| crystal | theory | remark | conduction-edge offset (barrier for electrons) [eV] |
|---|---|---|---|
| amorphous Nb0.8Ti0.2O1.46N0.63 in contact with ML WSe2 | ML-r²SCAN with hybrid band edges | a learned potential made the glass; this method failed a lab check | -0.63 |
| amorphous P0.5Sc0.5O1.22N0.52 in contact with GaN | ML-r²SCAN with hybrid band edges | a learned potential made the glass; this method failed a lab check | 2.71 |
| amorphous Y0.9Zr0.1O1.55 in contact with GaN | ML-r²SCAN with hybrid band edges | a learned potential made the glass; this method failed a lab check | 1.41 |
| amorphous Y0.6P0.4O1.9 in contact with GaN | ML-r²SCAN with hybrid band edges | a learned potential made the glass; this method failed a lab check | 3.05 |
| amorphous Sc0.9P0.1O1.5 on GaSb | ML-r²SCAN with hybrid band edges | a learned potential made the glass; this method failed a lab check | 2.45 |
| amorphous Th0.9Ca0.1O1.9 in contact with GaN | ML-r²SCAN with hybrid band edges | a learned potential made the glass; this method failed a lab check | 1.87 |
| amorphous Nb0.8V0.2O2.5 in contact with 4H-SiC | ML-r²SCAN with hybrid band edges | a learned potential made the glass; this method failed a lab check | -0.21 |
| amorphous Sc0.8Si0.2O1.6 in contact with 4H-SiC | ML-r²SCAN with hybrid band edges | a learned potential made the glass; this method failed a lab check | 1.13 |